Estimates, from a fitted model

# ML-estimated melting point [K]
As<sub>2</sub>Pt<sub>3</sub> is 1288
Ba<sub>0.8</sub>Ca<sub>0.2</sub>F<sub>2</sub> is 1470
SnSb2 is 711
BiRuCl7 is 529
CaGa<sub>2</sub>SiO<sub>6</sub> is 1780
Ca<sub>2</sub>TeO<sub>5</sub> is 1994
AsO is 645
Co3In2Te2 is 1074
In<sub>2</sub>Sb is 498
Ti<sub>0.81</sub>Ga<sub>0.19</sub> is 1648
Ti<sub>7</sub>F<sub>16</sub> is 1319
YTmO3 is 2523
Mg3Ru2F14 is 1035
NaMgAlN<sub>2</sub> is 1593
MgPt is 1973
AuSCl<sub>7</sub> [P2<sub>1</sub>/c, no. 14] is 281
K<sub>5</sub>InTe<sub>4</sub> is 1044
Na3NdBr6 is 833
Sn<sub>2</sub>Pb [Fm-3m, no. 225] is 483
TlPdI<sub>3</sub> is 639
PrCs<sub>11</sub>Er<sub>6</sub>I<sub>32</sub> is 1029
Ba<sub>2</sub>EuI<sub>6</sub> is 975
Ir<sub>3</sub>Sn is 1964
BaZn is 877
TlZnGaTe3 is 955
EuRh5 is 1934
Rb<sub>3</sub>SbF<sub>6</sub> is 781
Mn2Hg is 1244
N<sub>8</sub>Ti<sub>7</sub> is 2903
SrFeSiO4 is 1651
Na<sub>7</sub>Pb<sub>2</sub> is 751
Ba<sub>2.7</sub>Sn<sub>0.3</sub>O<sub>4</sub> is 1691